Neural-network predictions for real and hypothetical materials (not calculations):

According to ML-r²SCAN, Hf2CoCu (P4/mmm) has a cohesion energy of 5.59 eV atom⁻¹.

According to ML-r2SCAN+rVV10, CuCdSe (P2_1/m) has a cohesion energy of 3.00 eV atom⁻¹.

At the ML-r2SCAN+rVV10 level, K3RbMo2S8 (P-3m1) shows a cohesion energy of 3.96 eV atom⁻¹.

According to ML-r²SCAN, Ba2Ca2AlGaCu6Si8 (P-4m2) has a cohesion energy of 4.10 eV atom⁻¹.

At the ML-r²SCAN level, Ba9Ga3Fe (P2) shows a cohesion energy of 2.50 eV atom⁻¹.

According to ML-r²SCAN, hafnium pyrovanadate (P2_1) has a cohesion energy of 6.44 eV atom⁻¹.

At the ML-r2SCAN+rVV10 level, Ba4RhO2 (Cmcm) shows a cohesion energy of 4.58 eV atom⁻¹.

According to ML-r2SCAN+rVV10, Bi2Mg10Te7 (P2_1) has a cohesion energy of 2.98 eV atom⁻¹.

According to ML-r2SCAN+rVV10, Ag22Mn14Be8S9 (Amm2) has a cohesion energy of 3.62 eV atom⁻¹.

According to ML-r²SCAN, SrPt3Ga2 (P6/mmm) has a cohesion energy of 5.04 eV atom⁻¹.

At the ML-r²SCAN level, SrPb (I41/acd) shows a cohesion energy of 2.93 eV atom⁻¹.

At the ML-r²SCAN level, Np5Nb10N4O8 (P6_3mc) shows a cohesion energy of 6.79 eV atom⁻¹.

According to ML-r²SCAN, Ga2AgBi2TeAu10 (I4/mmm) has a cohesion energy of 3.16 eV atom⁻¹.

According to ML-r²SCAN, V2MoSi2 (C2/m) has a cohesion energy of 5.37 eV atom⁻¹.

According to ML-r²SCAN, Ca2YSc4Ge2Au3 (P3m1) has a cohesion energy of 4.37 eV atom⁻¹.

According to ML-r²SCAN, KLiPo2H2O6 (P42/mnm) has a cohesion energy of 3.55 eV atom⁻¹.